Estimated by a model fitted to DFT

compound, theory, remark, interface separation energy [J/m²]
P6_3/mmc MoS2 (0001) on a F-43m CdTe (111)B substrate, surrogate r2SCAN+rVV10, -, 0.25
Pm-3m Sc3InN(100) on P-3m1 CaMg2Sb2(10-11), surrogate r2SCAN+rVV10, this method failed a lab check: work of separation, 1.32
I4/mcm AgAuF4 (100) on an I4_1/a BaMoO4 (001) substrate, surrogate r2SCAN+rVV10, -, 0.57
P-6m2 WC (10-10) on a P6_3mc CdS (10-10) substrate, surrogate r2SCAN+rVV10, this method failed a lab check: work of separation, 1.09
Cmc2_1 BaMgF4 (010) on a Pnma LaYO3 (100) substrate, surrogate r2SCAN+rVV10, -, 1
I4/mcm Zr2Si (001) on an I4/m Nb4N5 (100) substrate, surrogate r2SCAN+rVV10, -, 3.66
P6/mmm TaB2 (10-11) on a Pca2_1 ZrO2 (110) substrate, surrogate r2SCAN+rVV10, this method failed a lab check: work of separation, 1.55
Pnma BaCl2 (001) on a P2_1/c La2SiO5 (10-1) substrate, surrogate r2SCAN+rVV10, -, 0.78
P6_3/mmc Hf (10-11) on a P4_2/mnm CoGa3 (100) substrate, surrogate r2SCAN+rVV10, -, 3.53
P6_3/mmc WB2 (0001) on a Fm-3m SrSe (100) substrate, surrogate r2SCAN+rVV10, this method failed a lab check: work of separation, 1.28
Fm-3m TbAs(100) on Pnma LaYO3(001), surrogate r2SCAN+rVV10, this method failed a lab check: work of separation, 1.05
Cmcm Fe3Al2Si4 (001) on a Cmcm NiB (010) substrate, surrogate r2SCAN+rVV10, -, 3.7
P4/mcc TaTe4 (110) on a Cmcm YGe (111) substrate, surrogate r2SCAN+rVV10, -, 1.05
Pmmn RuB2 (001) on a P4_2/nmc Nb4O5 (100) substrate, surrogate r2SCAN+rVV10, -, 5.04
Fm-3m Co2FeAl (111) on a P4/mmm CuAu (110) substrate, surrogate r2SCAN+rVV10, -, 3.22
Pm-3m Ti3AlC (100) on an I-43m Li3NbO4 (100) substrate, surrogate r2SCAN+rVV10, this method failed a lab check: work of separation, 2.51
Pm-3m KMgH3 (110) on a Pmc2_1 ScAlN2 (110) [wurtzite (10-10)] substrate, surrogate r2SCAN+rVV10, -, 1.12
I-42d CuAlSe2(103) on R-3m B6O(01-12), surrogate r2SCAN+rVV10, -, 1.53
P6_3/mmc TiSe (10-10) on a Fm-3m TaN (100) substrate, surrogate r2SCAN+rVV10, -, 1.33
Fm-3m Co2MnSn (111) on a P-4m2 AlGaAs2 (100) [zincblende (110)] substrate, surrogate r2SCAN+rVV10, this method failed a lab check: work of separation, 2.79
Pnma ZrGe (010) on a C2/m Al2O3 (100) substrate, surrogate r2SCAN+rVV10, this method failed a lab check: work of separation, 0.68
I41md NbAs(001) on Pnma IrGe(011), surrogate r2SCAN+rVV10, -, 4.13
I4/mmm SrGa4 (101) on a Cmcm Nb2B3 (010) substrate, surrogate r2SCAN+rVV10, -, 3.08
P2_1/m Ir4Si5 (10-1) on a P6_3/mmc AuSn (10-11) substrate, surrogate r2SCAN+rVV10, -, 2.03
Pbcn FeAl3Si2(100) on Fm-3m NdSe(100), surrogate r2SCAN+rVV10, -, 1.43
Cmcm NiB (110) on a P2_1/m TaSe3 (001) substrate, surrogate r2SCAN+rVV10, -, 1.38
Cmcm YGe (111) on a P6_3/mmc Be (0001) substrate, surrogate r2SCAN+rVV10, -, 2.13
Pm-3n Nb3Au (100) on a Fm-3m Cs2PtCl6 (111) substrate, surrogate r2SCAN+rVV10, this method failed a lab check: work of separation, 1.64
Cmmm Ta5B6(010) on P42/nmc ZrO2(001), surrogate r2SCAN+rVV10, this method failed a lab check: work of separation, 1.72
P63/mmc Mg(10-10) on P4/mmm K2PdCl4(100), surrogate r2SCAN+rVV10, this method failed a lab check: work of separation, 0.69
R-3m KLuS2 (10-14) on a P-42_1m AgYTe2 (100) substrate, surrogate r2SCAN+rVV10, -, 0.27
P4/mbm Hf3Si2(100) on R3c BiFeO3(11-20), surrogate r2SCAN+rVV10, this method failed a lab check: work of separation, 3.75